Estimates only: a machine-learned model predicted what each named method would give, and no value below is a calculation or measurement. Some random noise has been added.

The ML-predicted HSE binding energy (positive if they attract) (between neutral defects) for Sb on Ge's site next to interstitial Cu in zinc-blende SiGe (F-43m, an ordered alloy) is about 0.37 eV.
The table lists the ML-predicted HSE binding energy (isolated defects minus complex) for neutral defects for Na on Ge's site next to Y on Si's site in zinc-blende SiGe (F-43m, an ordered alloy) as 2.9 eV.
For reference, the ML-predicted HSE binding energy (positive if they attract) (between neutral defects) for the Cu_Si–Ta_Ge pair in zinc-blende SiGe (F-43m, No. 216, ordered alloy) is about 1.59 eV.
Question: For the Au-Ga pair (Au_i–Ga_Si) in Si, what is the pairing energy (isolated defects minus complex) for neutral defects in ML-predicted HSE? Answer: 0.96 eV.
Note that the ML-predicted HSE binding energy of the complex for neutral pair from neutral constituents (positive means attraction) for the F_Ge–Ta_i center in zinc-blende SiGe (No. 216, an ordered alloy) is 2.7 eV.
